Machine-learning estimates, not calculations

{"compound": "Fe2B(001) [I4/mcm]/Ta2Ni(101) [I4/mcm] stack", "method": "surrogate r2SCAN+rVV10", "work per unit area to separate the interface into two free surfaces [J m-2]": 5}
{"compound": "Fm-3m DyH2(111) on Pm-3m CoGa(110)", "method": "surrogate r2SCAN+rVV10", "work per unit area to separate the interface into two free surfaces [J m-2]": 2.17}
{"compound": "Ta2C(0001) [P-3m1]/HfC(100) [Fm-3m] stack", "method": "surrogate r2SCAN+rVV10", "work per unit area to separate the interface into two free surfaces [J m-2]": 3.63}
{"compound": "TbHg(111) [Pm-3m]/MoB2(10-14) [R-3m] stack", "method": "surrogate r2SCAN+rVV10", "work per unit area to separate the interface into two free surfaces [J m-2]": 2.8}